ZnGa2Te4 (space group I-4), Pm_{Zn} by ML-r2SCAN+rVV10 with HSE06 band edges (remark: further charges may be stable; 4f levels left out) -> E(0/-1) - E_VBM 1.66 eV
CuZn2InSe4 (space group I-42m), In vacancy by ML-HSE06 (remark: further charges may be stable) -> E(0/-1) - E_VBM 0.48 eV
Bi2SiO5 (space group Cmc21), Ga on Si's site by ML-HSE06 (remark: further charges may be stable) -> E(0/-1) - E_VBM 0.46 eV
RhSbAs (space group P21/c), Cr_{As} by ML-HSE06 (remark: further charges may be stable) -> E(0/-1) - E_VBM 0.20 eV
CdSnF6 (space group R-3), Al on Sn's site by ML-HSE06 (remark: further charges may be stable) -> E(0/-1) - E_VBM 1.66 eV
SrF2 (space group Fm-3m), S_{F} by ML-r2SCAN with HSE06 band edges (remark: further charges may be stable) -> E(0/-1) - E_VBM 4.85 eV
InSe (space group P-6m2), Rh_{Se} by ML-HSE06 (remark: further charges may be stable) -> E(0/-1) - E_VBM 0.71 eV
ordered CdSe0.875S0.125 (space group F-43m), Ti_{Cd} by ML-r2SCAN with HSE06 band edges (remark: further charges may be stable) -> E(0/-1) - E_VBM 2.23 eV
Cs2TlP (space group Imm2), V_{Cs} by ML-HSE06 (remark: further charges may be stable) -> E(0/-1) - E_VBM 0.27 eV
ordered Ra2MgBiSb0.5P0.5 (space group Cmc21), Li_{Mg} by ML-HSE06 (remark: further charges may be stable) -> E(0/-1) - E_VBM 0.04 eV
ordered InAs0.75P0.25 (space group P-43m), C_{P} by ML-r2SCAN+rVV10 with HSE06 band edges (remark: further charges may be stable) -> E(0/-1) - E_VBM 0.02 eV
CoGaSe2 (space group I-42d), Co_{Ga} by ML-HSE06 (remark: further charges may be stable) -> E(0/-1) - E_VBM 0.32 eV
ordered In1.5Ga0.5O3 (space group R-3), Sn_{In} by ML-r2SCAN with HSE06 band edges (remark: further charges may be stable) -> E(0/-1) - E_VBM 3.35 eV
Sr2DyNbO6 (space group P21/c), Zr on Dy's site by ML-DD-RSH-CAM (remark: further charges may be stable; 4f levels left out) -> E(0/-1) - E_VBM 5.80 eV
Si3N4 (space group P31c), Nb_{Si} by ML-r2SCAN with HSE06 band edges (remark: further charges may be stable) -> E(0/-1) - E_VBM 4.44 eV
AgBeAlTe3 (space group Cm), V_{Al} by ML-HSE06 (remark: further charges may be stable) -> E(0/-1) - E_VBM 0.13 eV